Neural-network predictions for known or invented materials:

According to ML-r2SCAN and r2SCAN+rVV10, Cs3TlCe2S6 (space group C2/m) has an electronic permittivity of 6.1.
According to ML-DFT (r2SCAN), MgGa2SnAs4 (space group No. 121) has an electronic permittivity by r2SCAN of 11.